Learned estimates of DFT results for known or invented materials:

## CdAg (P6$_3$/mmc, hexagonal)
ML-HSE06+D3 results
predicted E$_{gap}$: 0.00 eV

## BaMg$_5$As$_4$ (P$\bar{3}$m1, trigonal)
ML-hybrid DFT (HSE06) results
predicted E$_{gap}$: 1.38 eV

## germanium(II) oxide (GeO) (Pmn2$_1$, orthorhombic)
ML-G0W0 with spin-orbit coupling results
predicted E$_{gap}$: 2.93 eV

## FeSbO$_3$ (Pnma, orthorhombic)
ML-hybrid DFT (HSE06) results
predicted E$_{gap}$: 2.21 eV

## MgAl2CoPd4O12 (C2/m)
ML-hybrid DFT (HSE06) results
predicted E$_{gap}$: 1.12 eV

## PbBi$_4$S$_7$ (Cm, monoclinic)
ML-hybrid DFT (HSE06) results
predicted E$_{gap}$: 1.34 eV

## Al4PO3Cl3 (R-3m)
ML-hybrid DFT (HSE06) results
predicted E$_{gap}$: 4.47 eV

## Sr$_2$ZrGeO$_6$ (R$\bar{3}$, rhombohedral)
ML-hybrid DFT (HSE06) results
predicted E$_{gap}$: 6.08 eV